Estimates, from a fitted model

Columns: ML-estimated formation enthalpy [eV/atom]; ML-estimated highest Γ-point phonon frequency [cm-1]; ML-estimated bulk modulus K [gigapascals]; ML-estimated volume per atom [Å³/atom]
Ti0.18W0.82B2: -0.43 923 320 8.7
Tl5O3: -0.62 381 26 22
K2Se2: -1.1 248 18 35
K2Sn6O13: -2.0 829 130 13.8
P21212 CaIrMoO6: -2.0 815 100 12.6
Na3TeBr: -1.3 181 21 29
YbFe: -0.05 202 54 21
P21/c Na2Cd2O3: -1.4 560 66 14.7
P3Zr: -0.8 458 110 17.1
Ga2Cl: -0.68 253 24 23
Yb5Pt4: -1.1 153 100 22
K2SeS4: -0.71 455 16 27
La2Eu2CO7: -3.2 1058 100 14.8
MgP: -0.68 407 62 19.7
LaGa3In4O12: -2.3 718 180 12.3
Nb7.81Ni5.19: -0.18 320 210 15.1
ZnCrO4: -1.7 950 77 12.5
BaGeCl6: -1.8 349 23 27
PtSe: -0.32 275 100 21
ReCr2: 0.01 328 290 12.8
Na2CuO2: -1.4 599 64 12.8
ZrAu2: -0.62 175 160 18.3
Mn3Al2(ClO4)3: -1.9 945 45 14.1
Mn0.63Sb0.37O2: -1.8 763 190 10.5
Rb2NaNdCl6: -2.4 267 20 31
V2CoCl8: -1.3 415 17 23
TaMnSi: -0.53 461 200 13.8
Ni0.98Cu0.02SiO3: -2.4 1041 140 10.4
Rb3B2F9: -3.2 1009 16 16.3
Ta3Al: -0.16 332 200 17.4
RbMgBr3: -2.0 279 18 31
TlIN2: 0.11 1261 19 26